Au in Fm-3m, dilute Hf solute by ML-r2SCAN => enthalpy of solution from the pure element -1.8 eV
La2Te4O11 (111) surface in No. 15, from the bulk band edges by ML-r2SCAN => E_vac − E_VBM 6.0 eV
MgAlON in P21/c by ML-HSE06 with spin-orbit coupling where it matters, over all directions => average electron effective mass 0.4 m_0
Mg2OS in I-42d by ML-r²SCAN+rVV10 => predicted bandgap 3.6 eV
TaPd2 on top of Ga2AsP (001) by ML-r²SCAN with HSE06 band edges (remark: this method failed a lab check) => Schottky barrier to the conduction band 1.1 eV
double perovskite Sr2YBiO6 by ML-r2SCAN => total (electronic + ionic) dielectric constant 18
NaSbSe2 in No. 166 by ML-r2SCAN => formation energy from the elements -0.7 eV per atom
amorphous germanium-antimony-selenium (38 at.% Ge, 41 at.% Sb and 21 at.% Se) by ML-r²SCAN+rVV10 (remark: a learned potential made the glass) => density ρ 5.5 g/cm3
HfC (001) with a Zr (0001) overlayer by ML-r²SCAN+rVV10 (remark: this method failed a lab check) => work of interfacial separation per unit area 3.2 J/m²
film of HfOs on a-SiO2 by ML-r2SCAN (remark: a learned potential made the glass; this method failed a lab check) => effective work function 3.8 eV
YIn8Ge4 in No. 139 by ML-r2SCAN => formation energy from the elements 0.0 eV per atom
Y3AlBi3AuSe11 in No. 9 by ML-DD-RSH-CAM with spin-orbit coupling => predicted bandgap 1.5 eV